Machine-learning estimates (not simulated directly)

ScYN2 (R-3m, rhombohedral) was studied in ML-r2SCAN, where its hole mass equals 0.47 m_e.
An isolated P solute atom in Sb (antimony) (P63/mmc, hexagonal) was studied in ML-r2SCAN, where its heat of solution from its element equals 0.57 eV.
Within ML-r²SCAN+rVV10 with HSE06 band edges, ZnAl2O4(100) deposited on AlO2H(100) is found to have a valence offset (film less substrate) of -0.53 eV.
Br migration by the vacancy mechanism in FeBr (Cmcm) (path: the easiest) was studied in ML-r²SCAN on a learned potential's paths, where its migration barrier equals 0.69 eV.
Within ML-r²SCAN+rVV10 with HSE06 band edges, XeIF7(001) deposited on RuSi(100) is found to have a valence offset (film less substrate) of -3.00 eV.
Within ML-r²SCAN+rVV10, Ba5BiBr5 (C2/m, monoclinic) is found to have an energy of formation of -1.99 eV per atom.
WIr2B2 (Cc, monoclinic) was studied in ML-r2SCAN, where its plasma frequency equals 3.43 eV.
La3Sr13 (Amm2, orthorhombic) was studied in ML-r2SCAN, where its shear modulus equals 8.1 GPa.
Se migration by the interstitial mechanism in VSe2 (P-3m1) (path: the easiest) was studied in ML-r²SCAN+rVV10 on a learned potential's paths, where its migration barrier equals 0.27 eV.
La2InCu3Ni8Au8(110) (P4mm, tetragonal) was studied in ML-r2SCAN, where its work function equals 4.24 eV.
Within ML-r2SCAN, a-FeSiB (atomic ratio Fe:Si:B = 72:5:23) (remark: a learned potential made the glass) is found to have a formation energy of -0.02 eV/atom.
Ta4BeAl2Zn (P31, trigonal) was studied in ML-r2SCAN, where its plasma frequency equals 2.82 eV.
Within ML-r²SCAN with HSE06 band edges, a zinc-on-yttrium antisite (Zn_Y) in YZnAsO (P63mc, hexagonal) (remark: further charges may be stable) is found to have a transition level above valence band (+1/0) of 0.01 eV.
Within ML-r²SCAN+U, Li2FePbO4 (I-4m2, tetragonal) is found to have an energy of formation of -1.62 eV per atom.
the interface of Ca0.5Pb0.5ZrO3 with LaScO3 (substrate: SrHfO3(001)) was studied in an ML model of a dielectric-dependent hybrid+SOC (remark: this method failed a lab check), where its hole barrier from the first layer into the second equals 1.01 eV.
Within ML-r²SCAN+rVV10, SrHCl(001) deposited on BaCu2Se2(101) (remark: this method failed a lab check) is found to have a work of separation of 0.41 J/m².
Within ML-r2SCAN, a crystalline HfTl electrode on amorphous HfO2 (remark: a learned potential made the glass; this method failed a lab check) is found to have an effective work function of 3.59 eV.
Within ML-r2SCAN, largely disordered Zn on amorphous Al2O3 with 7 O/nm² between them (remark: a learned potential made the glass) is found to have a unrelaxed work of separation of 2.93 J/m².
Ca0.5Pb0.5SnO3/KTa0.75Nb0.25O3 on KTaO3(001) was studied in an ML model of a dielectric-dependent hybrid+SOC (remark: this method failed a lab check), where its electron barrier from the first layer into the second equals -0.68 eV.
Within ML-r²SCAN with HSE06 band edges, the lanthanum vacancy (V_La) in Sc4La2O9 (P-3c1, trigonal) (remark: further charges may be stable) is found to have a transition level above valence band (+1/0) of 1.02 eV.
Within ML-HSEsol, TbCuTe2 (P3m1, trigonal) is found to have a static permittivity of 15.2.
Within ML-r2SCAN, RaMg2O3 (Immm, orthorhombic) is found to have an energy of formation of -2.78 eV per atom.
Within ML-r2SCAN, Ta8Ti5PtN4(10-2) (P21/m, monoclinic) is found to have a surface energy of 2.55 J/m².
Within ML-vdW-DF-cx, LiCdAlF6 (P6322, hexagonal) is found to have an energy of formation of -3.09 eV per atom.